Estimates from a network trained on simulations for known or invented materials

Be2Fe4Zr (space group P42/mnm)
functional: ML-r²SCAN
least unscreened plasma energy over polarisations: 3.8 eV

Pt2Pd3Fe (space group Cmmm)
functional: ML-r²SCAN
least unscreened plasma energy over polarisations: 5.0 eV

WBeSeO (space group R-3m)
functional: ML-r²SCAN+rVV10
least unscreened plasma energy over polarisations: 0.5 eV

La3B2N3 (space group P2/m)
functional: ML-r²SCAN
least unscreened plasma energy over polarisations: 2.2 eV

GaZn2CoLa (space group P4/mmm)
functional: ML-r²SCAN
least unscreened plasma energy over polarisations: 2.7 eV

AlZn2Nd3 (space group P4/mmm)
functional: ML-r²SCAN
least unscreened plasma energy over polarisations: 2.9 eV

In5Sb (space group Cmmm)
functional: ML-r²SCAN
least unscreened plasma energy over polarisations: 6.8 eV

TiFeHf (space group P4/mmm)
functional: ML-r²SCAN
least unscreened plasma energy over polarisations: 3.2 eV

Ir4Zn2La2B (space group I4/mmm)
functional: ML-r²SCAN
least unscreened plasma energy over polarisations: 3.4 eV

Au8RhPt2 (space group Immm)
functional: ML-r²SCAN
least unscreened plasma energy over polarisations: 4.5 eV

FeTa4Te8 (space group Pbam)
functional: ML-r²SCAN+rVV10
least unscreened plasma energy over polarisations: 0.9 eV

In2ZnLa3 (space group P-3m1)
functional: ML-r²SCAN
least unscreened plasma energy over polarisations: 2.4 eV

Ni12W3Ge (space group P4/mmm)
functional: ML-r²SCAN
least unscreened plasma energy over polarisations: 2.2 eV

IrZn2Al4Sc3 (space group Im-3m)
functional: ML-r²SCAN
least unscreened plasma energy over polarisations: 2.8 eV

AlFe2 (space group I4/mmm)
functional: ML-r²SCAN
least unscreened plasma energy over polarisations: 6.0 eV

WCuSi2 (space group P4/mmm)
functional: ML-r²SCAN
least unscreened plasma energy over polarisations: 4.1 eV

LaZr6Y2 (space group C2/m)
functional: ML-r²SCAN
least unscreened plasma energy over polarisations: 2.4 eV

ZnCuFe4 (space group P4/mmm)
functional: ML-r²SCAN
least unscreened plasma energy over polarisations: 5.4 eV

AlAu6Hf2 (space group C2/m)
functional: ML-r²SCAN
least unscreened plasma energy over polarisations: 3.1 eV

Rh6Pd3Re6Co (space group Pmmn)
functional: ML-r²SCAN
least unscreened plasma energy over polarisations: 2.7 eV

Cd2MnMg2Ba2Ge3 (space group I4mm)
functional: ML-r²SCAN
least unscreened plasma energy over polarisations: 1.2 eV

Nd5Se4S (space group Cmmm)
functional: ML-r²SCAN+rVV10
least unscreened plasma energy over polarisations: 4.3 eV

WHf6 (space group C2/m)
functional: ML-r²SCAN
least unscreened plasma energy over polarisations: 2.9 eV

Zn5Ir6Ga (space group Cmmm)
functional: ML-r²SCAN
least unscreened plasma energy over polarisations: 7.2 eV